Approximate values: calculated results with some random noise added.

Going by approximate HSE06, the binding energy (positive if they attract) (between neutral defects) for F on O's site next to a vacancy of Ga in beta-Ga2O3 (C2/m) (remark: v_Ga can rearrange into a lower defect) should be about 4.4 eV.
Approximate r²SCAN+rVV10 with HSE06 band edges puts the conduction offset (film less substrate) for trigonal Si3N4(10-10) on top of monoclinic Ga2O3(100) at about 3.9 eV.
Evaluating the binding energy (positive if they attract) (C_O(+2) + Ge_Si(0) → C_O–Ge_Si(+2)) for the C(O)–Ge(Si) center in alpha-quartz silica (P3221) (remark: C_O–Ge_Si(+2) has rearranged away from the named sites; C_O–Ge_Si can rearrange into a lower defect) with approximate r2SCAN gives about 1.81 eV.
For reference, the approximate r2SCAN segregation energy at the deepest site for K in hcp Co at 800 K is about -1.4 eV.
Evaluating the segregation energy (from the interior of GaN) for the fluorine interstitial at the interface between Al0.25Ga0.75N and the GaN(0001) substrate (2.85×10¹⁴ per cm²) with approximate r2SCAN gives -0.05 eV.
Q: What is the approximate r²SCAN with HSE06 band edges hole barrier for RhBi/4H-SiC(0001) (remark: this method failed its lab check)? A: about 1.93 eV.
The entry for Al interstitial migration in zinc-blende ZnS (q = +1) records the approximate HSE06 migration barrier (in all three dimensions) as about 0.54 eV.
For reference, the approximate r²SCAN with HSE06 band edges hole barrier for Mo3Si on H-terminated diamond(111) (remark: this method failed its lab check) is 0.63 eV.
Approximate r²SCAN (VASP, relaxed, force limit: 0.01) segregation energy from the bulk for P for Si in plane 1 (site 6, with 4 Ti and 3 Si as neighbours) at a contact of amorphous Ti0.50Si0.50 on Si, wide sample 4: about -1.10 eV.
